Machine-learning estimates for known or invented materials (not calculations).

Calculations on the (150) face of lithium iron(II) arsenate (LiFeAsO4) in C2221 with ML-r2SCAN+U yield an ionization energy of 5.08 eV.

With ML-r2SCAN, we obtain for the amorphous SiO2/HfO2 interface modified by an oxide layer of 50 at.% Ca and 50 at.% Ra on a cation basis (remark: a learned potential made the glass; this method failed a lab check; the HfO2 is largely crystalline) a change in threshold voltage of -1.051 V.

Calculations on a-Al2O3 covered by Lu3Hf, interfacial oxygen 4.5 nm⁻² with ML-r2SCAN (remark: a learned potential made the glass; this method failed a lab check) yield an effective metal work function of 3.29 eV.

Calculations on an Au(001)/fluorite-type ThO2(111) stack with ML-r2SCAN+rVV10 with HSE06 band edges yield an electron barrier height of 3.19 eV.

With ML-r2SCAN+rVV10, we obtain for amorphous Ge–Se–S (35 at.% Ge, 56 at.% Se and 9 at.% S) (remark: a learned potential made the glass) a modulus of elasticity of 17.5 GPa.

With ML-r2SCAN+rVV10, we obtain for Li2AlThSe4 in P2/m an enthalpy of formation of -1.42 eV/atom.

Calculations on an Os(0001)/rock salt-type NaCl(001) stack with ML-r2SCAN+rVV10 with HSE06 band edges yield an electron barrier height of 3.31 eV.

With ML-r2SCAN, we obtain for FeCoSbAs(001) in Fmmm an O adsorption energy (r2SCAN) of 0.49 eV.

Calculations on the (101) surface of Sc4CoW in P4/mmm with ML-r2SCAN yield an electron work function of 3.16 eV.

With ML-r2SCAN+rVV10 with HSE06 band edges, we obtain for Zr(0001) on NaTaO3(010) (orthorhombic perovskite structure) an electron barrier height of 0.05 eV.

Calculations on Al(111) on Bi2O3(−101) (bismite structure) with ML-r2SCAN+rVV10 with HSE06 band edges yield an electron barrier height of 1.08 eV.

Calculations on ErPdHg(21-30) in P-62m with ML-r2SCAN yield a surface energy of 1.17 J/m2.

With ML-r2SCAN, we obtain for thallium in ruthenium at 700 K a grain-boundary segregation free energy ΔG_seg of -0.95 eV.

Calculations on a-ZrO2 covered by crystalline OsTi with ML-r2SCAN (remark: a learned potential made the glass) yield a work of separation W_sep without relaxation of 4.17 J/m2.

With ML-r2SCAN+rVV10, we obtain for Ba6TeO5 in C2/m (at 300 K) an isotopically pure lattice thermal conductivity of 1.48 W/(m·K).

With ML-r2SCAN, we obtain for Ca3Ti2O3S4 in P63 (remark: without LO-TO splitting) a maximum zone-center phonon frequency (no LO-TO splitting) of 791 cm⁻¹.

With ML-HSE06 with spin–orbit coupling, we obtain for an InAs1−xPx (x = 0.5)/InxGa1−xP (x = 0.875) heterostructure on a (110) InP substrate (remark: this method failed a lab check) a conduction band offset ΔEc (positive if lower in InAs0.5P0.5) of 0.15 eV.

With an ML model of a dielectric-dependent hybrid with spin–orbit coupling, we obtain for a KTaO3/BaxPb1−xSnO3 (x = 0.5) heterostructure on a (001) SrZr0.25Sn0.75O3 substrate (remark: this method failed a lab check) a conduction band offset ΔEc (positive if lower in KTaO3) of -0.48 eV.

Calculations on Pbam Ca2SnO4(101) on R-3m NaHoS2(10-14) with ML-r2SCAN+rVV10 (remark: this method failed a lab check) yield a work per unit area to separate the interface into two free surfaces of 1.05 J/m2.

With ML-r2SCAN+rVV10 with HSE06 band edges, we obtain for R-3m NaTmS2(0001)/R-3m BaSiF6(11-20) (remark: 4f levels left out) a valence band offset ΔEv (positive if lower in BaSiF6) of 6.00 eV.

With ML-r2SCAN, we obtain for a dilute Pd solute in Al in Fm-3m a ΔH_sol (elemental solute reference) of -1.48 eV.

Calculations on Y5ThCo3C6(110) in Imm2 with ML-r2SCAN yield a surface energy of 1.34 J/m2.

With ML-r2SCAN+rVV10 with HSE06 band edges, we obtain for monolayer PtTe2 in contact with Pt(110) (remark: this method failed a lab check) an electron barrier height of 1.02 eV.

Calculations on Hg31ZnO32 in Pm-3m with ML-r2SCAN (remark: without LO-TO splitting) yield a maximum zone-center phonon frequency (no LO-TO splitting) of 504 cm⁻¹.